Rough figures, taken from calculations and perturbed at random

* polar orthorhombic HfO2, single Zr atom replacing Hf directly beside substitutional La on the Hf site: approximate HSE06 (remark: the host may rearrange around La_Hf–Zr_Hf(+1); the host may rearrange around La_Hf(+1)) binding energy (positive if they attract) (La_Hf(+1) + Zr_Hf(0) → La_Hf–Zr_Hf(+1)) 0.02 eV
* sapphire (Al2O3), Zn occupying one Al site paired with Zn on the Al sublattice at nearest-neighbour distance: approximate HSE06 binding energy (positive if they attract) (Zn_Al(-1) + Zn_Al(0) → Zn_Al–Zn_Al(-1)) 0.36 eV
* zinc-blende GaAs, Si_As-H_i pair: approximate HSE06 neutral binding energy 2.58 eV
* silicon, B substituting for Si directly beside B substituting for Si: approximate HSE06 association energy for B_Si(-1) + B_Si(-1) → B_Si–B_Si(-2) -1.28 eV
* wurtzite AlN (P63mc), nearest-neighbor pair of Zn on the Al site and Y substituting for Al: approximate HSE06 binding energy in the neutral charge state 0.47 eV
* 4H-SiC, complex of substitutional Sc on the Si sublattice and an O atom at an interstitial site: approximate HSE06 reaction energy gain for Sc_Si(0) + O_i(+1) → Sc_Si–O_i(+1) 1.16 eV